Ca2O2(O2) (C2/m), F on O's site
functional: ML-HSE06
remark: further charges may be stable
acceptor ionization energy (0/−): 1.7 eV

YRh2Si2 (I4/mmm)
functional: ML-r2SCAN
G-modulus: 99 GPa

hexagonal La(0001)/tetragonal Bi2O2Se(103) contact
functional: ML-r2SCAN+rVV10 with HSE06 band edges
remark: this method failed a lab check
electron Schottky barrier: -0.6 eV

CdTe0.25S0.75–InSb0.0625As0.9375 heterointerface on a (110) InAs substrate
functional: ML-HSE06 + spin-orbit coupling
remark: this method failed a lab check
Ev(CdS0.75Te0.25) - Ev(InAs0.9375Sb0.0625): -0.8 eV

(311)-oriented Hf3Re3N surface (Fd-3m)
functional: ML-r2SCAN
surface energy per unit area: 2.9 J m-2

amorphous 58ZnO–30WO3–12GeO2 (mol%)
functional: ML-r2SCAN with HSE06's shift
remark: a learned potential made the glass; this method failed a lab check
estimated optical band gap Eg from the Tauc plot: 4.1 eV

C6H12MnN8O2 (C2/c)
functional: ML-HSE06
estimated band-gap energy: 4.0 eV

MgTa gate electrode on a-HfO2
functional: ML-r2SCAN
remark: a learned potential made the glass; this method failed a lab check
effective metal work function: 3.3 eV